Q: What does ML-r2SCAN give for PbRh₂Mn₅ in Immm?
A: The C_abs/V of a small sphere in water (700–1350 nm) is 4.40 μm²/μm³.

Q: What does ML-r²SCAN+rVV10 shifted to the HSE06 gap give for Sr₃Mg₂Cu₂Sb₄ in P-3m1?
A: The refractive index at 589 nm for light polarized along c is 3.93.